Machine-learning estimates for possibly hypothetical materials:

1. NaSc3Sb2O8 (P-3m1): ML-DFT (r2SCAN) m*h,∥c 2.8 m₀